formula	space group	method	bulk over shear modulus
K1 La1 Na1 Nb1 O5	P4/nmm	ML-DFT (r2SCAN)	2.12
C4H3CoBr2N2	P21/c	ML-r²SCAN+rVV10	2.23
Y6Mg2ON	Fm-3m	ML-DFT (r2SCAN)	1.36
Co1 Mg1 Pt1	P-62m	ML-DFT (r2SCAN)	2.54
Pt1 Si1 Zn1	F-43m	ML-DFT (r2SCAN)	5.92
Ge2 Mg2 Sr1	I4/mmm	ML-DFT (r2SCAN)	1.42
Ni4 Pd1 Sc1 Zn4 Zr2	Immm	ML-DFT (r2SCAN)	2.64
Co1 Mn2 Rh1	P4/mmm	ML-DFT (r2SCAN)	1.81
Co2 Ir1 Ni2 Ti16	Fmm2	ML-DFT (r2SCAN)	2.86
Mn3 Te1	Amm2	ML-DFT (r2SCAN)	2.03
Rb2 S3 Si1	C2/m	ML-r²SCAN+rVV10	2.35
La2 Sb6 Sr1	P6/mmm	ML-DFT (r2SCAN)	2.81
Co3 Ge2	Cmcm	ML-DFT (r2SCAN)	1.98
Sr2PtCuAl4	Amm2	ML-DFT (r2SCAN)	1.51
C3 Mo2 W1	C2	ML-DFT (r2SCAN)	1.55
Sc2 Te3 Y1	P21	ML-r²SCAN+rVV10	1.94